formula & space group & case & theory & remark & result \\
\hline
SrCdCo3F15 & C2/m & - & ML-r²SCAN+U & - & electron effective mass 21.0 electron masses \\
ZnTe(110) covered by TiSb$_{2}$ & - & - & ML-r²SCAN with HSE06 band edges & this method failed a lab check & electron barrier 1.18 eV \\
Ge(111) covered by V$_{3}$Sn & - & - & ML-r2SCAN & - & interface energy 0.55 J/m² \\
Ba$_{0.85}$Nb$_{0.15}$O$_{x}$ glass & - & - & ML-r²SCAN+rVV10 & a learned potential made the glass & Young's modulus 39.5 GPa \\
Sc2NbTlP2S2 & R-3m & (10-11) surface & ML-r2SCAN & - & surface energy 0.74 J/m² \\
TiSi$_{2}$(111) [Fddd]/HgCdTe$_{2}$(001) [P$\bar{4}$m2] [zincblende (100)] Schottky contact & - & - & ML-r²SCAN+rVV10 with HSE06 band edges & this method failed a lab check & electron barrier -0.16 eV \\
NdCu4Si2 & #65 & - & ML-r2SCAN & - & bulk modulus 127 GPa \\
Pm-3m HoTl(110) on P63/mmc LiO(0001) & - & - & ML-r²SCAN+rVV10 with HSE06 band edges & this method failed a lab check; 4f levels left out & electron barrier 2.10 eV \\
film of Au(111) on scheelite-structured CaMoO$_{4}$(001) & - & - & ML-r²SCAN+rVV10 & this method failed a lab check & work of separation 0.45 J/m² \\
C2/c Cu6Sn5(100) on I-4 ZnGa2Se4(100) & - & - & ML-r²SCAN+rVV10 with HSE06 band edges & this method failed a lab check & electron barrier 1.14 eV \\
film of Sb(0001) on α-MoB-structured MoB(110) & - & - & ML-r²SCAN+rVV10 & this method failed a lab check & work of separation 1.26 J/m² \\
Pt$_{2}$PdCu$_{3}$Fe$_{3}$ & P1, No. 1 & - & ML-PBEsol with spin–orbit coupling & - & phonon-limited resistivity at 300 K 9.5 μΩ cm \\
CaSrRaH$_{6}$ & Cc, No. 9 & - & ML-HSE06 & - & predicted band gap 3.76 eV \\
Cs$_{2}$RbCoC$_{6}$N$_{6}$ & P2$_{1}$/c, No. 14 & (001) face, from the bulk band edges & ML-HSE06 & - & ionization energy 7.93 eV \\
Y2RuAgC & P4/mmm & (102) surface & ML-r2SCAN & - & surface energy 1.54 J/m² \\
amorphous Ta51Zr19Si16Hf14 oxide & - & - & ML-r²SCAN+rVV10 & a learned potential made the glass & Young's modulus 97 GPa \\